Machine-learning estimates, not calculations

ML-predicted HSE06 gives Si on Hf's site next to interstitial Be in polar orthorhombic HfO2 a binding energy of the neutral pair of 1.7 eV. surrogate HSE06 predicts that one Li atom in an interstitial position next to a single Mn atom replacing Ge in rutile GeO2 has a fixed-charge binding energy (q = +1) of 0.14 eV. surrogate HSE06 predicts that interstitial F next to interstitial O in monoclinic Ga2O3 has a binding energy (attraction positive) for F_i(0) + O_i(+1) → F_i–O_i(+1) of 0.63 eV. surrogate HSE06 predicts that the Al-on-C substitution as a nearest neighbour of the F interstitial in C in Fd-3m has a binding energy (positive if they attract) (Fermi level at mid-gap) of -0.42 eV. ML-predicted HSE06 predicts that substitutional Zr on the La site and one Sr atom in place of a host La atom on neighbouring sites in rhombohedral perovskite LaAlO3 (remark: shallow levels aren't counted) has a thermodynamic +1/0 level above the valence band of 0.21 eV. surrogate HSE06 gives the Re-on-Zn substitution immediately neighbouring an extra K atom between lattice sites in B4 ZnO (remark: shallow levels aren't counted) a ε(+3/+2) above the valence band maximum of 1.48 eV. ML-predicted HSE06 predicts that S at a site normally held by Si and a single H interstitial on neighbouring sites in 3C-SiC has an energy released by the reaction S_Si(+2) + H_i(-1) → S_Si–H_i(+1) of 1.64 eV. ML-predicted HSE06 gives Al on Mo's site next to interstitial C in bulk 2H-MoS2 (remark: shallow levels aren't counted) a ε(+1/-1) measured down from the conduction band edge of 1.33 eV. ML-HSE06 predicts that Mg on Zr's site next to interstitial Fe in Hf0.5Zr0.5O2 in hafnia's polar orthorhombic form, with Hf and Zr in alternate (001) planes has a neutral binding energy of 5.45 eV. surrogate HSE06 predicts that the As_Al-H_i complex in wurtzite AlN has a reaction energy gain for As_Al(+2) + H_i(+1) → As_Al–H_i(+3) of -1.14 eV. ML-predicted HSE06 predicts that Be on Zn's site next to Si on Ga's site in InGaZnO4 in P2/m (an ordered alloy) (remark: shallow levels aren't counted) has a ε(+2/+1) referenced to the valence band edge of 0.06 eV. surrogate HSE06 gives Mg substituting for B next to an extra, interstitial F atom in h-BN in P63/mmc a binding energy (positive if they attract) (between neutral defects) of 2.95 eV. ML-estimated HSE06 gives a nearest-neighbor pair of a V_O vacancy and W in place of one Si atom in hafnon, HfSiO4 an association energy for W_Si(-2) + v_O(-2) → W_Si–v_O(-4) of 2.22 eV. ML-HSE06 predicts that the Sc_Mg-Co_i pair in rock-salt MgO has a reaction energy gain for Sc_Mg(+1) + Co_i(0) → Sc_Mg–Co_i(+1) of 0.26 eV. ML-predicted HSE06 predicts that an interstitial Ga atom in the first coordination shell of the Co interstitial in wurtzite GaN (remark: shallow levels aren't counted) has a location of ε(+4/+2) above the valence band edge of 1.4 eV. ML-HSE06 predicts that the Ca_La-C_i complex in hexagonal La2O3 in P-3m1 (remark: shallow levels aren't counted) has a location of ε(+3/+1) above the valence band edge of 3.1 eV. ML-estimated HSE06 predicts that indium at a tungsten site paired with a missing sulfur atom in 2H-WS2 has a binding energy (positive if they attract) (Fermi level at the valence band's top) of 0.58 eV. ML-HSE06 predicts that the Na_Ca-Cu_i pair in CaF2 in Fm-3m (remark: shallow levels aren't counted) has a transition level above valence band (+2/+1) of 1.28 eV. surrogate HSE06 gives the Ti-on-Si substitution and interstitial Si on neighbouring sites in β-Si3N4 (remark: shallow levels aren't counted) an energy of the +2/+1 transition below the conduction band bottom of 3.79 eV. ML-estimated r2SCAN predicts that Cu migration by the interstitial mechanism in YF3 in Pnma (orthorhombic, charge +2) has a migration barrier of 1.57 eV. surrogate HSE06 gives the N interstitial and In substituting for Al on neighbouring sites in alpha-Al2O3 (remark: shallow levels aren't counted) a -1/-3 charge-state transition energy above the VBM of 7.96 eV. surrogate r2SCAN gives Ge substituting C and migrating via a C vacancy in TaC in Fm-3m (rock-salt) a hopping barrier for long-range diffusion of 5.59 eV. surrogate HSE06 predicts that a complex of P on the Si site and a Mn interstitial in silicon has a pair binding energy (P_Si(+1) + Mn_i(+1) → P_Si–Mn_i(+2)) of -0.32 eV. estimated HSE06 gives a complex of the Co interstitial and the K_In substitutional defect at nearest-neighbour separation in zinc-blende InP (remark: shallow levels aren't counted) a transition level below conduction band (0/-1) of 0.55 eV. ML-HSE06 predicts that the +2 state of interstitial Te atoms in Y2O3 in Ia-3 (bixbyite) has a migration barrier of 1.43 eV. estimated HSE06 gives a complex of a C_O substitution and titanium replacing a zirconium atom in ZrSiO4 in I41/amd a stabilization energy of the pair in C_O(0) + Ti_Zr(0) → C_O–Ti_Zr(0) of 0.72 eV. estimated r2SCAN gives Sn on the N site paired with a N vacancy in TiN in Fm-3m (rock-salt) a diffusion barrier of 4.07 eV. ML-predicted HSE06 predicts that the nearest-neighbour pair of the Zn_Ga substitutional defect and one K atom in place of a host Ga atom in 3C-GaP has an association energy for K_Ga(-1) + Zn_Ga(-1) → K_Ga–Zn_Ga(-2) of -0.05 eV. ML-r2SCAN predicts that Be in interstitial configuration carrying total charge +2 in ZrO2 (tetragonal) has a diffusion barrier of 1.22 eV. ML-predicted HSE06 gives interstitial H next to interstitial vanadium (V, which isn't a vacancy) in cubic BAs in F-43m (remark: shallow levels aren't counted) a transition level above valence band (+1/0) of 0.25 eV. ML-predicted HSE06 predicts that the Ge_Si-Lu_Si complex in α-quartz SiO2 in P3221 (remark: shallow levels aren't counted) has a transition level above valence band (+1/0) of 0.78 eV. ML-HSE06 gives Sc on Zn's site next to Si on S's site in cubic ZnS a binding energy (attraction positive) for Sc_Zn(+1) + Si_S(-1) → Sc_Zn–Si_S(0) of 0.92 eV.